This document contains no calculations or measurements, only machine-learned estimates of what each named method would give. Some random noise has been added.

For the incremental binding energy (separate cluster and interstitial minus the combined complex, all neutral) for the defect in germanium made by adding one Pd atom in an interstitial position to a vacancy decorated with one Zn on adjacent substitutional sites, the surrogate HSE06 value is 2.8 eV.
Surrogate HSE06 puts the defect-pair binding energy (all species neutral, positive for attraction) for a single Sc atom replacing Ge with Ga substituting for Ge as its nearest neighbour in SiGe at about 0.2 eV.
The short answer is that the surrogate HSE06 pair binding energy for the nearest-neighbour pair of an interstitial vanadium atom and Te substituting for O in rock-salt MgO (remark: all defects neutral) is about 1.3 eV.
Turning to substitutional Re on the Zn site and a single S interstitial in adjacent positions in the zinc-blende ZnTe lattice (remark: all defects neutral), the surrogate HSE06 pair binding energy amounts to 3.2 eV.
